Estimates, from a fitted model

Columns: ML-estimated band gap [electron volts]; ML-estimated formation enthalpy per atom [eV per atom]; ML-estimated Debye temperature [K]; ML-estimated coefficient of thermal conductivity [W/(m K)]; ML-estimated static relative permittivity
Ca3Zr3Mo2W2S17, 1.17 -1.45 290 2.80 19.1
GdCdO3, 3.56 -2.54 330 4.01 16.4